Values estimated by a neural network for possibly hypothetical materials.

We ran ML-HSEsol on TlCdAlTe3 (thallium cadmium aluminum telluride) (space group Cm) (remark: without LO-TO splitting) and found that its highest zone-center phonon frequency is 352 cm-1.

We ran ML-r2SCAN on Y2FeZn intermetallic (space group P4/mmm) and found that its mean linear thermal expansion at 300 K is 13.3 ppm/K.

When a (10-1)-oriented CrO2Cl2 surface (space group P21/c) (from the bulk band edges) is calculated with ML-r²SCAN+rVV10, the ionization energy is 8.25 eV.

When the largely disordered PbW/amorphous HfSiO4 interface is calculated with ML-r2SCAN (remark: a learned potential made the glass), the unrelaxed work of separation is 0.37 J/m².

We ran ML-r2SCAN on a (010) slab of Li3AlBi2 intermetallic (space group Ibam) and found that its surface energy is 0.30 J/m2.

When the (01-15) surface of Na3NiRh3S8 (space group R-3m) (from the bulk band edges) is calculated with ML-HSE06, the ionization energy is 5.58 eV.

When a dilute Se solute in fcc Pd is calculated with ML-r2SCAN, the heat of solution from its element is -0.06 eV.

When CaCrO4(101) [I41/amd] covered by Ge2ON2(010) [Cmc21] is calculated with ML-r²SCAN+rVV10 with HSE06 band edges, the valence offset (film less substrate) is 1.46 eV.

We ran ML-r²SCAN+rVV10 on GaSn2Sb (space group I-42d) and found that its bulk modulus is 47.0 GPa.

We ran ML-r2SCAN on Mg2ZnSb2 (space group P3m1) and found that its electronic permittivity is 14.7.

When Co0.54Zr0.23B0.18Hf0.05 glass is calculated with ML-r2SCAN (remark: a learned potential made the glass; the modulus is about 15% above a fully relaxed glass's), the Young's modulus is 143 GPa.

We ran ML-r²SCAN+rVV10 with HSE06 band edges on a TiN(001)/Ta3N5(011) stack and found that its electron barrier is -0.01 eV.